Rough figures, taken from calculations and perturbed at random

At the approximate r2SCAN level, In_Cu + V_Cu complex in fcc Cu shows an activation energy for migration (in all three dimensions) of 0.59 eV. According to approximate HSE06, Mn on interstitial sites, q = +3 in TiO2 [P42/mnm] (rutile, unpaired electrons: 4) has a diffusion barrier (along [0 0 1]) of 0.86 eV. At the approximate r2SCAN level, substitutional Pd on the Rh sublattice diffusing with a Rh vacancy in Rh [Fm-3m] (fcc) shows a migration barrier (in all three dimensions) of 1.67 eV. According to approximate r2SCAN, vacancy-mediated scandium diffusion in ZrO2 [P21/c] (monoclinic, on Zr's site, paired with a vacancy of Zr, charge -5) (remark: The guest and the vacancy have formal charges of one sign, so they may repel, and be kept together only by the definition) has a long-range migration barrier (along [0 0 1]) of 2.35 eV. According to approximate r2SCAN, Ga-site Mg with an adjacent Ga vacancy with charge -4 in Ga2O3 [C2/m] (β-phase) (remark: The guest and the vacancy have formal charges of one sign, so they may repel, and be kept together only by the definition) has a hopping barrier for long-range diffusion (along [0 1 0]) of 1.91 eV. According to approximate HSE06, Ni migration by the interstitial mechanism in HfSiO4 [I41/amd] (zircon-type, charge +2, unpaired electrons: 2) has a migration enthalpy (along [0 0 1]) of 0.67 eV. According to approximate r2SCAN, diffusing Mo interstitials in the +3 charge state in SnO2 (rutile, unpaired electrons: 3) (remark: At the lowest form or the saddle a carrier is only weakly bound, and spreads over much of the supercell; If the spin changes on the way, to 1 unpaired electrons, the barrier in r2SCAN could be as low as 1.38 eV; If the spin changes on the way, to 1 unpaired electrons, the barrier in HSE06 could be as low as 1.51 eV) has a migration barrier (along [1 0 0]) of 1.29 eV. At the approximate r2SCAN level, vacancy-mediated sulfur diffusion in InP [F-43m] (zinc-blende, on P's site, paired with a vacancy of P, charge +2) (remark: The guest and the vacancy have formal charges of one sign, so they may repel, and be kept together only by the definition) shows a long-range migration barrier (in all three dimensions) of 2.25 eV. According to approximate r2SCAN, Te_As–V_As pair with charge +2 in GaAs [F-43m] (zinc-blende) (remark: The guest and the vacancy have formal charges of one sign, so they may repel, and be kept together only by the definition; The lowest form's or the saddle's largest moves, in the smaller cell and then in HSE06, add up to over 0.8 Å, so HSE06's value is less sure) has a migration barrier (in all three dimensions) of 2.78 eV. According to approximate HSE06, interstitial Ta, q = +5 in ZnO [P63mc] (wurtzite) (remark: In r2SCAN a form with the displaced host atom further from the guest, or the host further rearranged, lies up to 0.8 eV below the lowest compact form) has a migration barrier (within the (0 0 1) plane) of 1.43 eV. According to approximate HSE06, Cu on interstitial sites, q = +1 in Al2O3 (corundum) has a migration barrier (within the (0 0 1) plane) of 1.72 eV. According to approximate r2SCAN, the Cl interstitial, q = -1 in In2O3 [Ia-3] (bixbyite) has a hopping barrier for long-range diffusion (in all three dimensions) of 2.11 eV. At the approximate r2SCAN level, interstitial C diffusion in Si [Fd-3m] (diamond-cubic, charge 0) shows a migration barrier (in all three dimensions) of 0.73 eV. At the approximate HSE06 level, Ga(i) [+1] in CaF2 [Fm-3m] (fluorite-type) shows a migration enthalpy (in all three dimensions) of 1.67 eV. According to approximate HSE06, migration of interstitial Zr in ZnTe [F-43m] (zinc-blende, charge +1, unpaired electrons: 3) (remark: The search reached its limit of time before it had tried every likely hop, so a lower path is likelier than usual; If the spin changes on the way, to 1 unpaired electrons, the barrier in r2SCAN could be as low as 1.38 eV) has a hopping barrier for long-range diffusion (in all three dimensions) of 2.22 eV. According to approximate r2SCAN, C_int(-2) in SnO (tetragonal) (remark: In r2SCAN a form with the displaced host atom further from the guest, or the host further rearranged, lies up to 0.8 eV below the lowest compact form) has an energy barrier for diffusion (excluding formation) (within the (0 0 1) plane) of 1.3 eV. According to approximate r2SCAN, interstitial Li atoms in the +1 charge state in La2O3 [P-3m1] (hexagonal) (remark: The lowest form's or the saddle's largest moves, in the smaller cell and then in HSE06, add up to over 0.8 Å, so HSE06's value is less sure) has a rate-limiting migration barrier (within the (0 0 1) plane) of 0.47 eV. According to approximate r2SCAN, diffusing H interstitials in charge state +1 in orthorhombic Si2N2O has a migration enthalpy (along [0 0 1]) of 1.52 eV. According to approximate r2SCAN, Cr migration by the interstitial mechanism in Si3N4 [P63/m] (β-phase, charge +2, unpaired electrons: 4) has a rate-limiting migration barrier (along [0 0 1]) of 0.85 eV. According to approximate r2SCAN, mobile interstitial Ge with charge +2 in WSe2 [P63/mmc] (bulk 2H) (remark: r2SCAN's barrier changed by -0.14 eV from the smaller supercell to the larger, so it may not be converged in the cell's size) has an activation energy for migration (within the (0 0 1) plane) of 1.33 eV. At the approximate r2SCAN level, He_int in the 0 charge state in polar orthorhombic HfO2 shows a diffusion barrier (along [0 0 1]) of 1.56 eV. At the approximate r2SCAN level, Ni in interstitial configuration in charge state +2 in Sc2O3 [Ia-3] (bixbyite, unpaired electrons: 2) shows a migration enthalpy (in all three dimensions) of 2.16 eV. At the approximate HSE06 level, Sn migration by the vacancy mechanism in GaSb [F-43m] (zinc-blende, on Ga's site, paired with a vacancy of Ga, charge -2) shows a migration enthalpy (in all three dimensions) of 2.16 eV. At the approximate r2SCAN level, interstitial F in fluorite-type CoSi2 (remark: The final single points moved r2SCAN's barrier by -0.30 eV, so it depends on the k-points, or on which electronic state a run finds) shows a migration enthalpy (in all three dimensions) of 1.97 eV. At the approximate HSE06 level, Zr migration by the interstitial mechanism in ZnS [F-43m] (zinc-blende, charge +2) shows a diffusion barrier (in all three dimensions) of 0.74 eV. According to approximate r2SCAN, the interstitial Cl atom, q = -1 in WS2 [P63/mmc] (bulk 2H) (remark: r2SCAN's barrier changed by -0.32 eV from the smaller supercell to the larger, so it may not be converged in the cell's size) has a migration barrier (within the (0 0 1) plane) of 1.12 eV. At the approximate r2SCAN level, Au interstitial, q = +1 in Cu2O [Pn-3m] (cuprite) (remark: The lowest form's or the saddle's largest moves, in the smaller cell and then in HSE06, add up to over 0.8 Å, so HSE06's value is less sure) shows a hopping barrier for long-range diffusion (in all three dimensions) of 0.75 eV. At the approximate r2SCAN level, Cr on the Pt site paired with a Pt vacancy in fcc Pt (remark: In r2SCAN the guest polarises the host, so that the supercell has 14 Bohr magnetons at the lowest form, and 8 at the saddle) shows a rate-limiting migration barrier (in all three dimensions) of 1.14 eV. At the approximate r2SCAN level, the interstitial Si atom carrying total charge 0 in AlAs [F-43m] (zinc-blende) (remark: At the highest saddle the closed shell isn't the lowest electronic state; If the spin changes on the way, to 2 unpaired electrons, the barrier in r2SCAN could be as low as 0.52 eV) shows a rate-limiting migration barrier (in all three dimensions) of 0.27 eV. At the approximate r2SCAN level, Al migration by the interstitial mechanism in BN [P63/mmc] (hexagonal, charge +3) shows a rate-limiting migration barrier (within the (0 0 1) plane) of 0.8 eV. According to approximate r2SCAN, the Ar interstitial in charge state 0 in CdTe (zinc-blende) has a hopping barrier for long-range diffusion (in all three dimensions) of 0.52 eV. At the approximate HSE06 level, vacancy-mediated germanium diffusion in GaP [F-43m] (zinc-blende, on Ga's site, paired with a vacancy of Ga, charge -2) shows a hopping barrier for long-range diffusion (in all three dimensions) of 2.78 eV.